Q: What does ML-DFT (r2SCAN) give for Ba3 Ca3 Cu5 Te11 (Cmcm)?
A: The V/N is 30 Å3/atom.

Task: estimate the ML-DFT (r2SCAN) result for BaMn2Sb2 (P2/m).
Answer: V/N 30 Å3/atom

Task: estimate the ML-DFT (r2SCAN) result for Ba1 Rh1 Sn3 (I4mm).
Answer: V/N 26 Å3/atom

Task: estimate the ML-r2SCAN+rVV10 result for O1 Sc3 Sn1 (P4/mbm).
Answer: V/N 18 Å3/atom

Q: What does ML-DFT (r2SCAN) give for B1 La9 Pd13 Te6 (P42/mcm)?
A: The V/N is 23 Å3/atom.

Q: What does ML-DFT (r2SCAN) give for C6 Ta11 Zr1 (P6/mmm)?
A: The V/N is 14 Å3/atom.

Task: estimate the ML-DFT (r2SCAN) result for Au4 Y1 (Pnma).
Answer: V/N 19 Å3/atom

Q: What does ML-DFT (r2SCAN) give for Ca1 Li2 Pt3 (P6/mmm)?
A: The V/N is 17 Å3/atom.